Surrogate-model predictions

- monoclinic HfO2 [P21/c], Al on Hf's site next to interstitial Cr: surrogate HSE06 (remark: shallow levels aren't counted) ε(+3/+2) − Ev 1.53 eV